compound & functional & remark & threshold voltage shift [V] \\
\hline
a-SiO$_{2}$/a-HfO$_{2}$ interface with Na–Ba oxide interlayer (cation ratio 75:25) & ML-r²SCAN & a learned potential made the glass; this method failed a lab check; the HfO2 is largely crystalline & -1.575 \\
a-SiO$_{2}$/a-HfO$_{2}$ interface with Cs–Pa oxide interlayer (cation ratio 75:25) & ML-r²SCAN & a learned potential made the glass; this method failed a lab check; the HfO2 is largely crystalline & -1.584 \\
a-SiO$_{2}$/a-HfO$_{2}$ interface with Lu–Pa oxide interlayer (cation ratio 50:50) & ML-r²SCAN & a learned potential made the glass; this method failed a lab check; the HfO2 is largely crystalline & -0.093 \\
a-SiO$_{2}$/beryllium oxide/a-HfO$_{2}$ heterostructure with an interlayer cation sheet density of 10.9×10¹⁴ cm⁻² & ML-r²SCAN & a learned potential made the glass; this method failed a lab check; the HfO2 is largely crystalline & 0.054 \\
a-SiO$_{2}$/a-HfO$_{2}$ interface with Sr–La oxide interlayer (cation ratio 75:25) & ML-r²SCAN & a learned potential made the glass; this method failed a lab check; the HfO2 is largely crystalline & -1.059 \\
a-SiO$_{2}$/a-HfO$_{2}$ interface with Ag–Mg oxide interlayer (cation ratio 50:50) & ML-r²SCAN & a learned potential made the glass; this method failed a lab check; the HfO2 is largely crystalline & -0.789 \\
a-SiO$_{2}$/a-HfO$_{2}$ interface with Cs–Ti oxide interlayer (cation ratio 75:25) & ML-r²SCAN & a learned potential made the glass; this method failed a lab check; the HfO2 is largely crystalline & -1.722 \\
a-SiO$_{2}$/a-HfO$_{2}$ interface with Al–La oxide interlayer (cation ratio 50:50) & ML-r²SCAN & a learned potential made the glass; this method failed a lab check; the HfO2 is largely crystalline & -0.351 \\